Machine-learning estimates, not calculations

compound, method, remark, W_sep [J m⁻²]
P63/mmc CrSb(0001) on Fd-3m Bi2Ru2O7(111), surrogate r²SCAN+rVV10, -, 2.94
R-3m NaInSe2(01-12) on Pnnm FeAs2(010), surrogate r²SCAN+rVV10, -, 0.63
tetragonal ScVO4(101) grown on tetragonal TlInTe2(110), surrogate r²SCAN+rVV10, -, 0.56
I41md NbAs(101) on Pnnm OsP2(010), surrogate r²SCAN+rVV10, this method failed a lab check: work of separation, 2.27
orthorhombic YSi(001) grown on D03 LaMg3(100), surrogate r²SCAN+rVV10, -, 1.88
rutile IrO2(110) grown on monoclinic Sc2Si2O7(010), surrogate r²SCAN+rVV10, this method failed a lab check: work of separation, 1.11
tetragonal Nb5Te4(100) grown on cubic FeNi3(100), surrogate r²SCAN+rVV10, -, 1.42
cubic antiperovskite Ca3PN(110) grown on rhombohedral BaTiO3(11-20), surrogate r²SCAN+rVV10, -, 0.83
Pm-3m KZnF3(100) on I-42d MgGeAs2(001), surrogate r²SCAN+rVV10, -, 1.29
CsCl-type NdCd(100) grown on orthorhombic VB(001), surrogate r²SCAN+rVV10, -, 3.44
hexagonal NbB2(11-20) grown on tetragonal Pt3Ge(101), surrogate r²SCAN+rVV10, -, 3.89
cubic MgPd(110) grown on hexagonal NbB2(10-11), surrogate r²SCAN+rVV10, -, 2.62
cubic HfC(100) grown on X1-La2SiO5(100), surrogate r²SCAN+rVV10, this method failed a lab check: work of separation, 1.4
CsCl-type TbZn(110) grown on cubic InAs(110), surrogate r²SCAN+rVV10, this method failed a lab check: work of separation, 1.73
I41/amd Mo2N(101) on Fddd BaAu2P4(001), surrogate r²SCAN+rVV10, this method failed a lab check: work of separation, 3.69
C2/c Cu6Sn5(001) on P-6m2 ZrTe(10-11), surrogate r²SCAN+rVV10, -, 1.94
Pbcn W2C(101) on Fm-3m PbS(110), surrogate r²SCAN+rVV10, this method failed a lab check: work of separation, 2.06
tetragonal V3B2(100) grown on CrB-type TaB(001), surrogate r²SCAN+rVV10, -, 5.22
hexagonal WC(10-10) grown on pyrochlore Ca2Ta2O7(100), surrogate r²SCAN+rVV10, this method failed a lab check: work of separation, 1.09
anti-ThCr2Si2-type Gd2BiO2(103) grown on monoclinic CoGe(001), surrogate r²SCAN+rVV10, -, 1.89
Pm-3m YPd3(110) on Pm-3m TbHg(100), surrogate r²SCAN+rVV10, -, 3.52
β-Ta2N(11-2-1) grown on tetragonal Li2CN2(101), surrogate r²SCAN+rVV10, this method failed a lab check: work of separation, 0.84
tetragonal Co2B(101) grown on α-Ta(110), surrogate r²SCAN+rVV10, -, 5.05
AgMg(110)/Nb2C(01−12) (anti-CdI2 structure) stack, surrogate r²SCAN+rVV10, "this method has passed no lab check, and failed one on pairs that react", 2.24
D88 Ti5Si3(0001) grown on rhombohedral RbSmO2(0001), surrogate r²SCAN+rVV10, this method failed a lab check: work of separation, 0.81
hexagonal CrSi2(10-10) grown on cubic ScPdSb(110), surrogate r²SCAN+rVV10, -, 2.97
trigonal BeF2(10-11) grown on cubic LiI(100), surrogate r²SCAN+rVV10, -, 0.59
cubic Pd3Sn(111) grown on trigonal CaZn2As2(0001), surrogate r²SCAN+rVV10, this method failed a lab check: work of separation, 1.45
Fm-3m NbC(100) on I4/mmm Na4OI2(001), surrogate r²SCAN+rVV10, this method failed a lab check: work of separation, 0.39
orthorhombic Ag3Sn(100) grown on rhombohedral B6P(0001), surrogate r²SCAN+rVV10, this method failed a lab check: work of separation, 2.47
body-centered tetragonal In(110) grown on Cu3Au-type PaIr3(110), surrogate r²SCAN+rVV10, -, 3.75
hexagonal Y5Ge3(10-10) grown on orthorhombic Hf3AlN(010), surrogate r²SCAN+rVV10, -, 3.27